Surrogate-model predictions

{"compound": "polar orthorhombic HfO2", "system": "Nb substituting for Hf and Be at an interstitial site on neighbouring sites", "method": "ML-predicted HSE06", "pair binding energy (Nb_Hf(-1) + Be_i(0) → Nb_Hf–Be_i(-1)) [eV]": 0.56}
{"compound": "C", "space_group": "Fd-3m", "system": "complex of fluorine replacing a carbon atom and an extra, interstitial hydrogen atom", "method": "ML-estimated HSE06", "remark": "shallow levels aren't counted", "transition level for +1/0 relative to the VBM [eV]": 2.31}
{"compound": "hexagonal La2O3", "system": "+3 state of Pd_i", "method": "surrogate r2SCAN", "diffusion barrier [eV]": 1.7}
{"compound": "zinc-blende GaAs", "system": "interstitially diffusing W [+3]", "method": "ML-r2SCAN", "migration enthalpy [eV]": 1.65}
{"compound": "diamond cubic Si", "system": "substitutional Bi on the Si site next to Fe at an interstitial site", "method": "ML-predicted HSE06", "association energy for Bi_Si(0) + Fe_i(0) → Bi_Si–Fe_i(0) [eV]": 0.09}
{"compound": "zinc-blende InP", "space_group": "F-43m", "system": "complex of the Li_In substitutional defect and substitutional C on the P site at nearest-neighbour separation", "method": "ML-estimated HSE06", "remark": "shallow levels aren't counted", "transition level below conduction band (-1/-2) [eV]": 0.78}
{"compound": "β-Ga2O3", "space_group": "C2/m", "system": "F on O's site next to Zr on Ga's site", "method": "ML-predicted HSE06", "pair binding energy (F_O(+1) + Zr_Ga(+1) → F_O–Zr_Ga(+2)) [eV]": -0.62}
{"compound": "α-Al2O3", "space_group": "R-3c", "system": "Zr_Al-Cu_i complex", "method": "ML-estimated HSE06", "energy gain upon Zr_Al(+1) + Cu_i(+2) → Zr_Al–Cu_i(+3) [eV]": -0.69}